Estimates for ideal, clean interfaces

Calculations on BaS(100)/BeO(11-20) with estimated r²SCAN+rVV10 yield a work of separation of 0.59 J/m². With estimated r²SCAN+rVV10, we obtain for Na(110)/V<sub>3</sub>Sb(100) a work of separation of 1.18 J/m². Calculations on WC(11-20)/K<sub>2</sub>Te(110) with estimated r²SCAN+rVV10 (remark: this method failed a lab check: work of separation) yield a work of separation of 1.14 J/m². With estimated r²SCAN+rVV10, we obtain for MoN(10-10)/SrS<sub>2</sub>(112) (remark: this method failed a lab check: work of separation) a work of separation of 1.2 J/m². With estimated r²SCAN+rVV10, we obtain for Hf<sub>2</sub>Si(101)/PrOI(001) (remark: this method failed a lab check: work of separation) a work of separation of 0.45 J/m². With estimated r²SCAN+rVV10, we obtain for TiAl(001)/BaNb<sub>2</sub>O<sub>6</sub>(021) (remark: this method failed a lab check: work of separation) a work of separation of 1.41 J/m². With estimated r²SCAN+rVV10, we obtain for Hf(10-11)/KI(100) (remark: this method failed a lab check: work of separation) a work of separation of 0.5 J/m². With estimated r²SCAN+rVV10, we obtain for Mo<sub>5</sub>Si<sub>3</sub>(110)/AlInP<sub>2</sub>(100) [zincblende (110)] (remark: this method failed a lab check: work of separation) a work of separation of 2.61 J/m². Calculations on Fd-3m Bi2Ru2O7(111) on P-3m1 SrMg2N2(0001) with estimated r²SCAN+rVV10 (remark: this method failed a lab check: work of separation) yield a work of separation of 2.03 J/m². With estimated r²SCAN+rVV10, we obtain for Rh(111)/KCl(001) (rock salt type) (remark: this method failed a lab check: a work of adhesion's change between two substrates) a work of separation of 0.54 J/m². Calculations on AcH<sub>2</sub>(111)/TaAs(001) with estimated r²SCAN+rVV10 yield a work of separation of 2.72 J/m². Calculations on TiRu(100)/In(110) with estimated r²SCAN+rVV10 yield a work of separation of 3.53 J/m². Calculations on WSi<sub>2</sub>(110)/InS(101) with estimated r²SCAN+rVV10 (remark: this method failed a lab check: work of separation) yield a work of separation of 1.34 J/m². Calculations on P63/mmc Nb2AlC(0001) on P6/mmm NbAu2(10-11) with estimated r²SCAN+rVV10 yield a work of separation of 4.7 J/m². Calculations on Pm-3m YbPd(110) on I41md TaP(101) with estimated r²SCAN+rVV10 yield a work of separation of 2.56 J/m². With estimated r²SCAN+rVV10, we obtain for Sn(110)/In(001) a work of separation of 1.14 J/m². Calculations on TmMg(100)/BaSe(100) with estimated r²SCAN+rVV10 (remark: this method failed a lab check: work of separation) yield a work of separation of 0.88 J/m². Calculations on Pbam Ca2SnO4(111) on Amm2 BaTiO3(010) with estimated r²SCAN+rVV10 yield a work of separation of 1.38 J/m². Calculations on Fd-3m Fe3O4(100) on Cmcm NiB(110) with estimated r²SCAN+rVV10 yield a work of separation of 2.14 J/m². With estimated r²SCAN+rVV10, we obtain for P2/c ScTaO4(010) on Fm-3m BaTe(100) a work of separation of 1.04 J/m². With estimated r²SCAN+rVV10, we obtain for Ru<sub>2</sub>Si(001)/CoS<sub>2</sub>(100) a work of separation of 2.58 J/m². With estimated r²SCAN+rVV10, we obtain for Fm-3m Cs2PtCl6(110) on P63mc CdS(11-20) a work of separation of 0.18 J/m². With estimated r²SCAN+rVV10, we obtain for P63mc MoN(11-20) on R-3m PdCoO2(0001) a work of separation of 4.42 J/m². With estimated r²SCAN+rVV10, we obtain for PrMg<sub>2</sub>(100)/Ti<sub>8</sub>C<sub>5</sub>(01-12) a work of separation of 2.29 J/m².